We take the ML-estimated elastic stiffness constant C33 of PrCuAg to be 50.1 gigapascals.